# Properties predicted by machine learning for known or invented materials (not calculations)

crystal & method & remark & unrelaxed work of separation [J/m2] \\
\hline
V3Ni on top of ZrO2 & ML-r2SCAN meta-GGA & a learned potential made the glass & 3.43 \\
Lu3Ni on amorphous ZrO2 & ML-r2SCAN meta-GGA & a learned potential made the glass & 4.62 \\